Calculated results with some random noise added

Task: estimate the approximate HSE result for a Mg–Ti defect pair (Mg_Hf–Ti_Hf) in monoclinic HfO₂ (remark: Mg_Hf–Ti_Hf(-4) may not be converged).
Answer: binding energy (positive if they attract) (Mg_Hf(-2) + Ti_Hf(-2) → Mg_Hf–Ti_Hf(-4)) -0.67 eV